Estimated by a model fitted to DFT

Compound, Theory, Remark, Work of separation [J/m²]
cubic ruthenium aluminide (111) with a body-centered tetragonal indium(101) overlayer, surrogate r²SCAN+rVV10, -, 3.57
Fm-3m PrH2(110) on Fm-3m SnTe(110), surrogate r²SCAN+rVV10, this method failed a lab check: work of separation, 1.08
cubic ZrRh3(100) with a L21 Co2FeAl(110) overlayer, surrogate r²SCAN+rVV10, -, 4.46
P63/m Ti3Se4(10-10) on I41/amd CaCrO4(101), surrogate r²SCAN+rVV10, this method failed a lab check: work of separation, 1.92